Output of a DFT surrogate for known or invented materials (not simulated directly)

[ML-r²SCAN] La2Pt4SbAs3 [#115]: rigidity modulus = 30.1 GPa
[ML-r²SCAN] Mn2Ga6P [#25]: rigidity modulus = 48.3 GPa
[ML-r2SCAN+rVV10] C3H5ClP2O [#14]: rigidity modulus = 5.4 GPa
[ML-r²SCAN] B32 LiGa: rigidity modulus = 39.3 GPa
[ML-r²SCAN] GaZrC2 [#123]: rigidity modulus = 92 GPa
[ML-r²SCAN] In6Re6Si12P9C2 [#164]: rigidity modulus = 89 GPa
[ML-r²SCAN] Zr2Fr [#189]: rigidity modulus = 12.5 GPa
[ML-r²SCAN] Hf6C3O2N [C2/m]: rigidity modulus = 155 GPa